# Output of a DFT surrogate

Crystal & Symmetry & Functional & Drude plasma energy (maximum over directions) [eV] \\
\hline
Ba2BiZnC & P21/m & ML-r2SCAN+rVV10 & 3.83 \\
Au3 Ga2 Sc1 & P2$_{1}$/m & ML-r²SCAN & 4.83 \\